Properties predicted by machine learning for materials that may not exist (not calculations).

lanthanum aluminum iron oxide (La2AlFeO6) in #36, (100) surface, from the bulk band edges; ML-HSE06; ionization energy: 5.88 eV
manganese gallium sulfide (MnGa2S4) in #9, (310) surface, from the bulk band edges; ML-r2SCAN; ionization energy: 6.52 eV
strontium tin fluoride (SrSnF4) in #129, (001) surface, from the bulk band edges; ML-r2SCAN+rVV10; ionization energy: 6.02 eV
Au2FInS4 (20-1) in #12, from the bulk band edges; ML-r2SCAN+rVV10; ionization energy: 6.78 eV